Surrogate-model predictions

- SiC in P63mc, W migration by the vacancy mechanism, 4H, on Si's site, paired with a vacancy of Si, charge +1: ML-predicted hybrid DFT (HSE06) migration barrier 5.75 eV